Within ML-r2SCAN, a (103)-oriented surface of B2 Co5 Hf1 [#71] is found to have a surface energy per unit area of 2.6 J/m2. a Cd3Pb electrode on amorphous ZrO2 was studied in ML-r2SCAN (remark: a learned potential made the glass; this method failed a lab check), where its effective workfunction Φ_eff equals 4.0 eV. Within ML-HSE06, ordered In0.5Ga0.5Ag5F8 [#100] is found to have an estimated bandgap of 2.0 eV. cubic InAs(110) covered by hexagonal ZrNi3(10-10) was studied in ML-r2SCAN+rVV10 (remark: this method failed a lab check), where its ideal work of separation (W_sep) equals 2.4 J/m2. Within ML-r2SCAN, glassy 72.6HfO2·27.4Y2O3 (remark: a learned potential made the glass) is found to have a static dielectric constant ε_0 of 19. Within ML-r2SCAN+U and HSE06, Cr1 O24 P6 Ti3 [#146] is found to have a total (electronic + ionic) dielectric constant of 16. The (001) surface of Zr2V2C3 [C2/m] was studied in ML-r2SCAN, where its workfunction equals 3.8 eV. C10H12Nd2O14 [#2] was studied in ML-HSE06 (remark: 4f levels left out), where its estimated bandgap equals 5.8 eV.